- Hg(NH2)Cl (ammoniated mercury) [Pmma], T = 300 K: ML-r²SCAN+rVV10 percentage contribution of tunneling to thermal conductivity 12.6
- In2WN4 [I-4], T = 300 K: ML-r2SCAN percentage contribution of tunneling to thermal conductivity 0.5
- Sr3Bi2Te2S4 [R-3m], at 300 K: ML-r²SCAN+rVV10 percentage contribution of tunneling to thermal conductivity 6.5
- Gd2SiO5 [P21/c], at 300 K: ML-r2SCAN percentage contribution of tunneling to thermal conductivity 21.3
- Cs2NaAlF6 [R-3m], T = 300 K: ML-r2SCAN percentage contribution of tunneling to thermal conductivity 15.0
- Ca2ZnF6 [P2/m], T = 300 K: ML-r²SCAN+U percentage contribution of tunneling to thermal conductivity 27.7
- GeSiAs2 [Pm], T = 300 K: ML-r2SCAN percentage contribution of tunneling to thermal conductivity 0.0
- FeIn5Se4Te4 [P-42m], T = 300 K: ML-r²SCAN+rVV10 percentage contribution of tunneling to thermal conductivity 3.0
- HgBeS2 [Pna2_1], T = 300 K: ML-r²SCAN+rVV10 percentage contribution of tunneling to thermal conductivity 9.5
- CaTaAgCO6 [Pnma], T = 300 K: ML-r2SCAN percentage contribution of tunneling to thermal conductivity 34.0
- WCrSnO6 [P-3m1], at 300 K: ML-r²SCAN+U percentage contribution of tunneling to thermal conductivity 2.0
- BaSrRh2F10 [Fddd], at 300 K: ML-r2SCAN percentage contribution of tunneling to thermal conductivity 24.5
- LaBe2H7 [P41212], at 300 K: ML-r2SCAN percentage contribution of tunneling to thermal conductivity 10.0
- LaNbRh2Bi2 [Pmn2_1], T = 300 K: ML-r2SCAN percentage contribution of tunneling to thermal conductivity 3.3
- SrAl2P2O7 [R32], T = 300 K: ML-r2SCAN percentage contribution of tunneling to thermal conductivity 7.2
- Pa4AsS2Cl19 [P2_1], T = 300 K: ML-r²SCAN+rVV10 percentage contribution of tunneling to thermal conductivity 35.2